## In0.75Al0.1875Ga0.0625P/In0.0625Ga0.9375As0.75P0.25 heterostructure, coherently strained to (001)-oriented InAs
ML-HSE06+SOC results
remark: this method failed a lab check
hole barrier from the first layer into the second: -0.5 eV

## amorphous Ta67Nb23Zr10 oxide
ML-r2SCAN with HSE06's shift results
remark: a learned potential made the glass; this method failed a lab check
predicted Tauc gap: 4.4 eV

## Fm-3m PbSe(100) with a P6_3mc CdS(11-20) overlayer
ML-r2SCAN+rVV10 results
remark: this method failed a lab check
work of separation: 0.5 J/m²

## tetragonal Ca2ZnMoN4 (space group I-42m)
ML-DFT-HSE06 results
electronic permittivity: 5.6

## cubic Ag3(NH3)4Cl3 (space group I-43d)
ML-DFT-r2SCAN results
electronic permittivity: 3.2

## glassy Ta–Nb–La–O (13.6 at.% Ta, 9.3 at.% Nb, 8 at.% La and 69.1 at.% O)
ML-r2SCAN with HSE06's shift results
remark: a learned potential made the glass; this method failed a lab check
predicted Tauc gap: 4.6 eV

## Pnma GeS(001) with a Pnma CaTiO3(100) overlayer
ML-r2SCAN+rVV10 results
remark: this method failed a lab check
work of separation: 0.5 J/m²

## Sc3CoC4 on ZnTe(001)
ML-r2SCAN with HSE06 band edges results
remark: this method failed a lab check
electron barrier: 0.8 eV

## amorphous Ga14Ge20Si15S51
ML-r2SCAN+D3 results
remark: a learned potential made the glass
formation energy: -0.4 eV/atom

## glassy Si–Ti–Al–O (15.2 at.% Si, 11.8 at.% Ti, 7.6 at.% Al and 65.4 at.% O)
ML-DFT-r2SCAN results
remark: a learned potential made the glass
static dielectric constant: 8

## Al0.875Ga0.125As/InAs0.375P0.625 heterostructure, coherently strained to (001)-oriented In0.8125Al0.1875P
ML-HSE06+SOC results
remark: this method failed a lab check
electron barrier from the first layer into the second: -0.5 eV

## crystalline Mo3WC4 deposited on amorphous HfSiO4
ML-DFT-r2SCAN results
remark: a learned potential made the glass; this method failed a lab check
effective work function: 4.6 eV